{"formula": "Ag2HgSnS4", "sg": "Pmn21", "case": "N on S's site, in the growth that favours it most", "xc": "ML-r2SCAN+rVV10 with HSE06 band edges", "remark": "further charges may be stable", "formation energy with Fermi level at valence band top (charge 0) [eV]": 3.77}
{"formula": "triclinic PH₇ClF₃", "sg": "P1", "xc": "ML-r2SCAN+SOC", "valence spin splitting [meV]": 0.21}
{"formula": "triclinic CaAgP₃O₉", "sg": "P1̄", "xc": "ML-r2SCAN+SOC", "valence spin splitting coefficient α [eV Å]": 0.0000}
{"formula": "monoclinic MgPdSeO₆", "sg": "C2/c", "xc": "ML-r2SCAN shifted to the HSE06 gap", "refractive index at long wavelengths": 2.25}
{"formula": "C2/m MgV2O6(001) on Pmc21 AlInN2(010) [wurtzite (10-10)]", "xc": "ML-r2SCAN+rVV10", "interface dipole [eV]": 0.20}
{"formula": "monoclinic Ti₄V₂In₃C₃", "sg": "C2/c", "xc": "ML-r2SCAN", "reflectance (550 nm) [%]": 49.3}
{"formula": "orthorhombic Mg₂Al₂Zn₃Pt₃Au₂₅", "sg": "Imm2", "xc": "ML-r2SCAN", "interband ε2 (1 eV)": 34.8}
{"formula": "tetragonal bismuth oxychloride", "sg": "P4/nmm", "xc": "ML-r2SCAN+rVV10", "hole mass (in the ab plane) [m_e]": 1.05}
{"formula": "orthorhombic Cu₂CdSiTe₂Se₂", "sg": "Fmm2", "xc": "ML-r2SCAN+rVV10 and r2SCAN", "largest longitudinal e [C/m²]": 0.16}
{"formula": "Pb(001)/IrO₂(101) (rutile type)", "xc": "ML-r2SCAN+rVV10", "remark": "this method failed a lab check", "contact angle [degrees]": 1}
{"formula": "Mg3Sc2Ta", "sg": "P4/mmm", "xc": "ML-r2SCAN", "plasmonic quality −ε1/ε2 at 633 nm": 0.33}
{"formula": "NdPt2C", "sg": "P6222", "xc": "ML-r2SCAN", "universal anisotropy index": 0.53}
{"formula": "monoclinic Y₄₈MnNi₈Rh₇", "sg": "Pm", "xc": "ML-r2SCAN", "mean interband ε2 from 800 to 2500 nm": 35.1}
{"formula": "monoclinic AsP₂S₆F", "sg": "C2/c", "xc": "ML-r2SCAN+SOC", "r2SCAN gap with the coupling [eV]": 2.26}
{"formula": "monoclinic HfTi₂NbC₄", "sg": "P2/m", "xc": "ML-r2SCAN", "width of hyperbolic range [eV]": 0.000}
{"formula": "Zr4SbBi2Mg", "sg": "P-3m1", "xc": "ML-r2SCAN", "permittivity at 633 nm (ε1)": 5.2}